Calculated results with some random noise added

C on N's site next to O on N's site in wurtzite GaN (P63mc) was studied in approximate HSE06, where its association energy (C_N^{-} + O_N^{+} ⇌ (C_N-O_N)^{0}, > 0 is attractive) equals 0.48 eV.
B on C's site next to a vacancy of Si in 3C-SiC (F-43m) was studied in approximate HSE06 (remark: B_C–v_Si(-1) can rearrange into a lower defect; v_Si can rearrange into a lower defect), where its association energy (B_C^{-} + V_Si^{0} ⇌ (B_C-V_Si)^{-}, > 0 is attractive) equals 1.72 eV.